monoclinic Al2SeS2 [C2/m] was studied in ML-r2SCAN+rVV10, where its elastic shear modulus equals 22 GPa. Within ML-r2SCAN, tetragonal ZnH2C [I-4m2] is found to have an elastic shear modulus of 13 GPa. Within ML-r2SCAN, orthorhombic BaPbTi2O6 [Amm2] is found to have an elastic shear modulus of 52 GPa. orthorhombic Co2Cu4NiPd3 [Amm2] was studied in ML-r2SCAN, where its elastic shear modulus equals 61 GPa.